These calculated values have been blurred a little, so none is exact.

The per-defect segregation energy for a Σ3(112) grain boundary in Mo with O in hole 1 and O in hole 2 and S for its tight atom, in a 2-fold cell, according to approximate DFT (r2SCAN), is -1.6 eV.
The (2+/0) level relative to the valence band maximum obtained with approximate PBE0 for the (Ge_Al–Ge_Al) defect complex in α-alumina (R-3c) is 5.4 eV.
With the approximate r2SCAN+rVV10 with HSE06 band edges functional, the conduction-band offset (PbTiO3 minus InSb) for P4mm PbTiO3(100) on F-43m InSb(110) works out to about 0.7 eV.
If approximate hybrid DFT (HSE06) is used for the (N_O–N_O) defect complex in A-type lanthanum oxide (remark: a level of N_O–N_O may be missing), the resulting binding energy Eb (neutral defects, positive means attraction) is about 1.5 eV.
With the approximate DFT (r2SCAN) functional, the 3D migration barrier for Na_i diffusion in diamond-cubic silicon (1+ charge state) works out to about 1.25 eV.
The conduction-band offset (WTeS minus WTeSe) that approximate r2SCAN+rVV10 with HSE06 band edges assigns to WTeS on WTeSe is about -0.63 eV.
We consider Au on Si's site next to Sb on Si's site in diamond cubic Si (Fd-3m), for which the approximate hybrid DFT (HSE06) binding energy Eb (neutral defects, positive means attraction) is 1.11 eV.
Note on the (C_B–C_N) defect complex in h-boron nitride (P63/mmc): binding energy Eb (C_B^× + C_N′ → (C_B–C_N)′, positive means attraction) with approximate PBE0 is 1.18 eV.
Density functional theory with approximate hybrid DFT (HSE06) puts the metastable (+/0) level's depth below the conduction band minimum for the (Al_Ge–Al_Ge) defect complex in alpha-quartz germanium dioxide (P3121) (remark: the host may rearrange around Al_Ge–Al_Ge(+1); a lower state of Al_Ge–Al_Ge(+1) may be missing; the host may rearrange around Al_Ge–Al_Ge(0)) at about 3.43 eV.
